A fitted model's guesses for possibly hypothetical materials (not first-principles results):

MnCoNi$_2$ in Amm2, (100) facet
functional: ML-DFT (r2SCAN)
energy of hydrogen adsorption with the regularized-restored SCAN (r²SCAN) functional: -0.69 eV

sodium cobalt silicide (NaCo2Si4) in R-3m, no. 166, (01-12) face
functional: ML-RPBE
ΔE$_{ads}$(H$_2$O) at the RPBE level: -0.46 eV

TiNbSnC in P6$_3$mc, (21$\bar{3}$0) facet
functional: ML-RPBE
ΔE$_{ads}$(CO) at the RPBE level: -1.46 eV

TiZr$_4$N$_4$ in I4/m, (001) facet
functional: ML-RPBE
DFT-RPBE adsorption energy E$_{ads}$ of H: -0.52 eV

Mn$_2$Te$_2$Se in R$\bar{3}$m, (01$\bar{1}$2) facet
functional: ML-DFT (r2SCAN)
ΔE_NH$_3$* (r2SCAN): -0.65 eV

TiRu$_4$Ga$_5$ in P4/nmm, (111) facet
functional: ML-RPBE
ΔE$_{ads}$(HCOO) at the RPBE level: -1.75 eV

MgPd4Ni3 in R3, (10-11) surface
functional: ML-RPBE
DFT-RPBE adsorption energy E$_{ads}$ of S: -1.63 eV

ScTiRuRh in P4mm, (103) facet
functional: ML-RPBE
DFT-RPBE adsorption energy E$_{ads}$ of H: -0.88 eV